Estimated by a model fitted to DFT

When Li_C + V_C complex, q = -1 in 3C-SiC is calculated with estimated r2SCAN, the activation energy for migration is 5.01 eV.

We ran estimated HSE06 on a nearest-neighbor pair of a Mn interstitial and Mo replacing a La atom in A-La2O3 and found that its binding energy with pair and constituents neutral is 1.23 eV.

When the nearest-neighbour pair of substitutional Hf on the Al site and Br substituting for O in alpha-Al2O3 (R-3c) is calculated with ML-HSE06 (remark: shallow levels aren't counted), the -2/-3 level relative to the VBM is 8.09 eV.

When a B_Si substitution beside Ag substituting for Si in diamond cubic Si (Fd-3m) is calculated with estimated HSE06, the binding energy (positive if they attract) (Ag_Si(0) + B_Si(-1) → Ag_Si–B_Si(-1)) is 0.27 eV.

When S on O's site next to interstitial F in α-quartz SiO2 is calculated with ML-HSE06, the complex binding energy for total charge +3 is 2.83 eV.

We ran ML-predicted HSE06 on a nearest-neighbor pair of a potassium atom occupying a hafnium site and a Ge_Hf substitution in hafnon, HfSiO4 (remark: shallow levels aren't counted) and found that its -1/-2 level relative to the VBM is 1.96 eV.

When one Na atom in place of a host B atom immediately neighbouring a vacant N site in c-BN is calculated with ML-predicted HSE06, the binding energy (positive if they attract) (Na_B(0) + v_N(+2) → Na_B–v_N(+2)) is 5 eV.

When a complex of cadmium on the hafnium site and phosphorus in place of one hafnium atom in m-HfO2 is calculated with ML-predicted HSE06, the stabilization energy of the pair in Cd_Hf(-2) + P_Hf(+1) → Cd_Hf–P_Hf(-1) is 0.96 eV.

We ran surrogate r2SCAN on interstitial Ag [0] in HfZrO4 (ordered ferroelectric) and found that its migration barrier is 1.2 eV.

When an extra, interstitial Na atom beside an extra, interstitial F atom in β-Ga2O3 is calculated with estimated HSE06, the fixed-charge binding energy for F_i(0) + Na_i(+1) → F_i–Na_i(+1) is 0.37 eV.

We ran estimated HSE06 on As on Ga's site next to interstitial Ni in alpha-GaN (remark: shallow levels aren't counted) and found that its (+2/0) level measured from the valence band maximum is 2.27 eV.

When S interstitial [+2] in wurtzite BeO is calculated with estimated r2SCAN, the energy barrier for diffusion (excluding formation) is 1.85 eV.

We ran ML-predicted HSE06 on a complex of Ba substituting for Cd and a Cl_i interstitial in zinc-blende CdTe and found that its binding energy (positive if they attract) (Ba_Cd(0) + Cl_i(-1) → Ba_Cd–Cl_i(-1)) is 0.26 eV.

When Cu on C moving with a neighbouring V_C carrying total charge -1 in diamond is calculated with ML-estimated r2SCAN, the activation energy for migration is 8.14 eV.

We ran ML-predicted HSE06 on F at a Sb site next to a Mn atom occupying a Ga site in zinc-blende GaSb (remark: shallow levels aren't counted) and found that its energy of the 0/-1 transition above the valence band top is 0.52 eV.

We ran ML-predicted HSE06 on the nearest-neighbour configuration of Na at a site normally held by W and the Be interstitial in bulk 2H-WSe2 (remark: shallow levels aren't counted) and found that its transition level above valence band (0/-1) is 0.57 eV.